Surrogate-model predictions

| compound | functional | remark | ideal work of separation [J/m²] |
|---|---|---|---|
| Mo3Ge(110)/Cr2AlC(10-10) | estimated r2SCAN+rVV10 | - | 3.4 |
| interface between Cu(111) and TaSi2(11−21) (C40 structure) | estimated r2SCAN+rVV10 | this method has passed no lab check, and failed one on pairs that react | 3.4 |